Properties predicted by machine learning for known or invented materials.

Task: estimate the ML-DFT-HSE06 result for the point defect P_{S} in Nb2S9 [P-1, no. 2] (remark: further charges may be stable).
Answer: (0/-1) acceptor level above the valence band 0.8 eV

Q: What does ML-r²SCAN+rVV10 with HSE06 band edges give for the point defect Sn_{Bi} in Bi2S6O21 [P-1, no. 2] (remark: further charges may be stable)?
A: The (0/-1) acceptor level above the valence band is 2.6 eV.

Task: estimate the ML-r²SCAN with HSE06 band edges result for the point defect Eu_{In} in PtIn6Ge2O9 [Fm-3m, no. 225] (remark: further charges may be stable).
Answer: (0/-1) acceptor level above the valence band 1.9 eV

Task: estimate the ML-r²SCAN with HSE06 band edges result for the point defect S_{i} in AgCuIn2S4 [C2/m, no. 12] (remark: further charges may be stable).
Answer: (0/-1) acceptor level above the valence band 1.0 eV

Task: estimate the ML-DFT-HSE06 result for Al on Sn's site in Cu2CdSnSe2S2 [C2] (remark: further charges may be stable).
Answer: (0/-1) acceptor level above the valence band 0.0 eV

Q: What does ML-r²SCAN+rVV10 with HSE06 band edges give for Cl on S's site in PtS2 [R-3m] (remark: further charges may be stable)?
A: The (0/-1) acceptor level above the valence band is 1.8 eV.

Q: What does ML-DD-RSH-CAM give for the point defect V_{O} in Cu2PtO4 [Fddd, no. 70] (remark: further charges may be stable)?
A: The (0/-1) acceptor level above the valence band is 1.9 eV.

Q: What does ML-r²SCAN+rVV10 with HSE06 band edges give for N on Se's site in Bi4(P2Se6)3 [P-1] (remark: further charges may be stable)?
A: The (0/-1) acceptor level above the valence band is 0.3 eV.

Task: estimate the ML-DFT-HSE06 result for the point defect Nb_{Zr} in ZrS2 [R-3m, no. 166] (remark: further charges may be stable).
Answer: (0/-1) acceptor level above the valence band 1.5 eV

Task: estimate the ML-DFT-HSE06 result for Li on Mg's site in MgSeO4 [Pnma] (remark: further charges may be stable).
Answer: (0/-1) acceptor level above the valence band 1.0 eV

Q: What does ML-r²SCAN+rVV10 with HSE06 band edges give for the point defect Mg_{In} in Bi4In2S9 [P-3c1, no. 165] (remark: further charges may be stable)?
A: The (0/-1) acceptor level above the valence band is 0.0 eV.

Task: estimate the ML-r²SCAN with HSE06 band edges result for the point defect Zn_{Ga} in Ga3O3(PO4) [R3m, no. 160] (remark: further charges may be stable).
Answer: (0/-1) acceptor level above the valence band 1.9 eV